Machine-learning estimates for materials that may not exist:

## LiAgRe2O8 (C2/m)
ML-r²SCAN+rVV10 results
hole eff. mass: 6.7 mₑ